# Values estimated by a neural network for real and hypothetical materials (not simulated directly)

formula & method & remark & work of separation (WoS) [J m-2] \\
\hline
Fd$\bar{3}$m Ge(110) covered by I4/mcm TlSe(110), fit 4 & ML-r2SCAN+rVV10 & this method failed a lab check & 0.85 \\